Crystal  Symmetry  Method  Energy of the lowest non-ferromagnetic order relative to the ferromagnetic state [meV per magnetic atom]
InGaNi2S5  Pmc21  ML-r2SCAN+rVV10  -94